These calculated values have been blurred a little, so none is exact.

Within approximate r2SCAN+rVV10 with HSE06 band edges, the CBM of the film relative to the substrate for I-4 ZnGa2Se4(100) covered by F-43m AlP(100) comes to -0.26 eV.
For the VBM of the first layer relative to the second layer of Al0.4375Ga0.5625As0.25P0.75/Al0.9375Ga0.0625P (substrate: In0.3125Ga0.6875P(001)), approximate HSE06+SOC yields 0.4 eV.
The approximate r2SCAN with HSE06 band edges value of the p-type barrier height for AlSb(110) covered by Na (remark: this method failed a lab check: a barrier's change between two contacts on one III–V crystal; this method failed a lab check: a barrier's change between two nitrides or other such compounds on Si or Ge) is 1.06 eV.
Our approximate r2SCAN with HSE06 band edges estimate of the n-type barrier height for AlN(0001) covered by NbN (remark: this method failed its lab check) is about 3.24 eV.
For the solute segregation energy ΔE_seg referenced to a bulk-like site in Si for a substitutional S impurity (Ge or Si site) at the Si0.75Ge0.25-on-Si(001) interface (sheet concentration of 1.69×10¹⁴ atoms/cm²) (remark: the alloy is an ordered stand-in), the approximate HSE06 value is about -0.05 eV.
Using approximate r2SCAN, we find that the bulk-to-interface segregation energy ΔE_seg (In0.5Al0.5As bulk reference) for Al- or In-site Zn at the In0.5Al0.5As-on-InP(001) interface (sheet concentration of 1.43×10¹⁴ atoms/cm²) is about 0.02 eV.
System: Se in a void of the film (site 1, with 4 Ti, 2 Ge and 1 Si as neighbours) at a contact of amorphous Ti0.62(Si,Ge)0.38 on Si0.5Ge0.5, sample 4; functional: approximate HSE06+SOC; electron barrier height shift: about -0.1 eV.
The approximate r2SCAN (VASP, relaxed, force limit: 0.01) ΔE_seg (bulk reference) for P substituting for Si in atomic plane 2 of the interface between amorphous Ti0.50(Si,Ge)0.50 and Si0.5Ge0.5 (site 2, coordinated by 3 Ge and 1 Si, sample 11) is about -0.71 eV.
Approximate r2SCAN predicts the bulk-to-interface segregation energy ΔE_seg (GaAs bulk reference) for Bi in place of As or P at the interface of In0.5Ga0.5P on GaAs(001) (1.56×10¹⁴ per cm²) to be -0.1 eV.
The approximate r2SCAN+rVV10 functional places the work of separation for Fm-3m Al(100) grown on Ibam SiSe2(010) (remark: this method failed a lab check: work of separation) at 0.35 J m-2.
According to approximate HSE06, the binding energy (energy cost of separating the pair) for neutral defects for the O vacancy adjacent to a substitutional Hf impurity at the In site in ZnGaInO4 (P2/m, No. 10, compositionally ordered alloy) equals -0.03 eV.
